Surrogate-model predictions

WC(10-10) deposited on YbPd(110) by surrogate r2SCAN+rVV10 → work of separation 2.99 J/m²
Hf3Te2(001) deposited on SrCu2O2(100) by surrogate r2SCAN+rVV10 (remark: this method failed a lab check: work of separation) → work of separation 0.56 J/m²
P4/nmm NdOBr(001) on Pnma PbBr2(001) by surrogate r2SCAN+rVV10 → work of separation 0.25 J/m²
GaAs(100) deposited on BaHfN2(001) by surrogate r2SCAN+rVV10 → work of separation 1.3 J/m²